Estimates, from a fitted model

For each compound: ML-estimated incompressibility [GPa]; ML-estimated mean atomic volume [Å³]; ML-estimated Debye temperature [K]; ML-estimated shear modulus [GPa]
EuO8RbW2 | 94 14.01 310 42.5
Nb0.05W0.95 | 309 15.85 380 156
Ca2Ti7O16 | 167 11.19 610 75
H2MoO4 | 29.1 11.37 320 16.2
cadmium hexafluorozirconate (CdZrF6) | 21.6 17.51 260 18.6
Hf2O7Sm2 | 175 13.51 460 94
BaIn5Pr | 44.2 28.7 200 26.1
CrHoSb3 (Pbcm) | 81 23.5 220 34.0
Ti0.82Ta0.092Te0.008Al1.08 | 115 16.32 510 75
Mg2.99Y0.01As2 | 52 23.1 330 26.3
HoCrMoO6 | 133 12.12 450 67
Al0.65Ga0.35PO4 | 34.4 13.04 460 30.1
LiSi2 | 64 16.79 560 37.5
C4Sc4Si | 144 13.13 670 93
RbSSi | 23.2 29.2 230 13.2
CoPRu | 221 11.85 400 99
Ce2Ni (I4/mcm) | 37.4 24.8 170 15.8
Ti0.95V0.05 | 103 17.45 370 41.5
RbNaH2 | 14.6 20.9 280 11.4
I0.98Br0.02Cl | 8.0 35.5 110 4.71
YCu2B | 114 14.49 360 51
CdCuO10Si4 | 85 12.55 460 38.3
GaSb0.6As0.4 | 65 25.9 290 38.9
Cr0.59Ir0.41O2 (P42/mnm) | 260 9.96 560 101